Estimated by a model fitted to DFT

ML-estimated HSE06 predicts that P on In's site next to interstitial O in bixbyite In2O3 (remark: shallow levels aren't counted) has a thermodynamic +2/0 level above the valence band of 1.71 eV.
ML-predicted HSE06 predicts that Cl replacing an O atom next to a Li atom at an interstitial site in hexagonal La2O3 has a binding energy of the pair in charge state -2 of 0.22 eV.
surrogate HSE06 predicts that a Si_i interstitial beside C on the Si site in silicon has a binding energy when E_F lies at the conduction band's bottom of 1.48 eV.
ML-predicted HSE06 gives the 1NN complex of an extra H atom between lattice sites with La on the Ga sublattice in β-Ga2O3 [C2/m] a binding energy at E_F = the conduction band's bottom of 0.18 eV.
ML-HSE06 predicts that the first-neighbour pair formed by a single Bi atom replacing Si and F at a site normally held by C in 4H-SiC has an equilibrium binding energy at mid-gap of 1.33 eV.
estimated HSE06 predicts that Be on Sn's site next to In on Sn's site in rutile SnO2 [P42/mnm] has a binding energy associated with Be_Sn(+1) + In_Sn(-1) → Be_Sn–In_Sn(0) of 1.06 eV.
ML-predicted HSE06 predicts that Lu on Hf's site next to a vacancy of Hf in monoclinic HfO2 has a binding energy at E_F = the host's own trapped hole's level of 0.09 eV.
ML-estimated HSE06 predicts that a complex of a Se atom occupying an O site and interstitial Cu in wurtzite BeO has a charge-conserving binding energy for Se_O(0) + Cu_i(+1) → Se_O–Cu_i(+1) of 0.69 eV.
estimated HSE06 predicts that the 1NN complex of a single Mn interstitial with a single Y atom replacing Ce in fluorite CeO2 has a pair binding energy (Y_Ce(-1) + Mn_i(-1) → Y_Ce–Mn_i(-2)) of 0.32 eV.
surrogate HSE06 gives a complex of rhenium in place of one aluminum atom and titanium at an aluminum site in wurtzite AlN [P63mc] (remark: shallow levels aren't counted) a location of ε(-1/-2) above the valence band edge of 5.37 eV.
estimated HSE06 gives the interstitial As atom in the +5 charge state in SrTiO3 [I4/mcm] (tetragonal) a migration energy of 1.86 eV.
ML-HSE06 predicts that the nearest-neighbour configuration of Ba on the Al sublattice and the As-on-Al substitution in theta-Al2O3 has a binding energy (attraction positive) for As_Al(+2) + Ba_Al(+1) → As_Al–Ba_Al(+3) of -0.23 eV.
ML-estimated r2SCAN predicts that the interstitial Ag atom with charge +2 in GaP [F-43m] (zinc-blende) has a diffusion barrier of 0.55 eV.
estimated HSE06 gives a complex of Mo on the Y site and a N atom occupying an O site in cubic Y2O3 [Ia-3] (remark: shallow levels aren't counted) a distance of the 0/-1 level below the conduction band of 1.18 eV.
ML-HSE06 gives C on Zr's site next to interstitial Cu in monoclinic ZrO2 a complex binding energy for total charge -4 of 2.68 eV.
estimated HSE06 predicts that the B_Mg-Ni_Mg pair in rock-salt MgO (remark: shallow levels aren't counted) has a ε(0/-1) referenced to the valence band edge of 5.35 eV.
ML-predicted r2SCAN predicts that the 0 state of Zn-site Sn with an adjacent Zn vacancy in ZnTe [F-43m] (zinc-blende) has a rate-limiting migration barrier of 1.51 eV.
ML-predicted HSE gives a vanadium interstitial defect adjacent to a K interstitial defect in hafnon (hafnium(IV) silicate) a binding energy (energy cost of separating the pair) for Kᵢ⁺¹ + vanadiumᵢ⁺² ⇌ (Kᵢ–vanadiumᵢ)⁺³ of -0.58 eV.
estimated HSE06 predicts that the C_N-Ca_Ga complex in wurtzite GaN has a binding energy (positive if they attract) (Fermi level at the valence band's top) of 3.26 eV.
ML-HSE06 gives the F_i-K_i pair in zinc-blende AlAs (remark: shallow levels aren't counted) a +2/0 ionization level above the VBM of 0.21 eV.
ML-predicted r2SCAN gives vacancy-mediated antimony diffusion in CdTe [F-43m] (zinc-blende, on Cd's site, paired with a vacancy of Cd, charge +1) a hopping barrier for long-range diffusion of 1.64 eV.
ML-estimated HSE06 gives the F_i-O_i pair in Hf0.5Zr0.5O2 in hafnia's polar orthorhombic form, with Hf and Zr in alternate (001) planes a binding energy for F_i(-1) + O_i(-2) → F_i–O_i(-3) of 0.48 eV.
surrogate HSE06 predicts that one Zr atom in place of a host Zn atom next to the H interstitial in zinc-blende ZnS (remark: shallow levels aren't counted) has a ε(+3/+1) − E_V of 0.95 eV.
ML-HSE06 predicts that Be on the Ga sublattice as a nearest neighbour of the O_i defect in crystalline InGaZnO4, with Ga and Zn ordered in rows (remark: shallow levels aren't counted) has a +1/0 thermodynamic level (from VBM) of 0.72 eV.
ML-HSE06 hybrid DFT gives Si on N's site next to interstitial vanadium (V, which isn't a vacancy) in β-Si3N4 [P63/m] (remark: shallow levels aren't counted) a (1+/0) thermodynamic transition level above the valence band edge of 3.05 eV.
estimated HSE06 predicts that Cu substituting for Si next to Al on the Si sublattice in α-quartz SiO2 (remark: shallow levels aren't counted) has a ε(-2/-3) − E_V of 4.53 eV.
ML-predicted HSE06 gives a Nb atom occupying a Mo site next to a Si_Mo substitution in bulk 2H-MoS2 a binding energy for E_F pinned at the conduction band's bottom of -0.86 eV.
estimated r2SCAN predicts that the interstitial W atom with charge +2 in TiO2 (anatase) has a migration energy of 1.82 eV.
ML-estimated HSE06 predicts that a defect pair of interstitial vanadium and Se substituting for Sb in GaSb has a binding energy (positive if they attract) (Fermi level at mid-gap) of -0.01 eV.
ML-predicted r2SCAN predicts that interstitial Mo in charge state +4 in litharge-type SnO has a migration barrier of 1.2 eV.
ML-HSE06 gives a single Ga atom replacing Si in the first coordination shell of the In_Si substitutional defect in orthorhombic Si2N2O a complex binding energy, Ga_Si(-1) + In_Si(0) → Ga_Si–In_Si(-1) of 0.24 eV.
estimated HSE06 gives a Ni atom occupying a Ge site beside Mg in place of one Si atom in zinc-blende SiGe (an ordered alloy) (remark: shallow levels aren't counted) a distance of the -1/-2 level below the conduction band of 0.35 eV.